Surrogate-model predictions for materials that may not exist:

[ML-r2SCAN+rVV10] I41/amd CaCrO4(110) on P-62m Pd2Si(0001), fit 3 (remark: this method failed a lab check): interfacial work of separation = 1.19 J m-2
[ML-r2SCAN+rVV10 with HSE06 band edges] ML PtTe2/IrTe2 interface (remark: this method failed a lab check): barrier height Φ_Bn = 0.74 eV
[ML-r2SCAN+rVV10] amorphous Al39Si37Hf24 oxynitride with 15% N (remark: a learned potential made the glass): ρ = 4.64 g/cm3
[ML-r²SCAN] zinc lead phosphide (ZnPbP14) (Pnma, No. 62): formation energy from the elements = -0.09 eV atom⁻¹
[ML-DD-RSH-CAM] BaMo4O8(PO4)2 (I-42m), N on O's site (remark: further charges may be stable): trap level E_t − E_v (1-/0) = 2.56 eV
[ML-HSE06+SOC] Al0.75In0.25As/Al0.25Ga0.75As0.75Sb0.25 heterojunction, pseudomorphic on In0.25Al0.75P(110) (remark: this method failed a lab check): E_c(Al0.25Ga0.75As0.75Sb0.25) - E_c(In0.25Al0.75As) = 0.21 eV
[ML-r²SCAN] CaHfZn2 (P4/mmm): shear modulus = 39.4 GPa
[ML-r²SCAN] sodium lithium tungsten oxide (NaLi7W4O16) (Fd-3m, No. 227), V_O⁰, O-rich: defect formation energy = 5.27 eV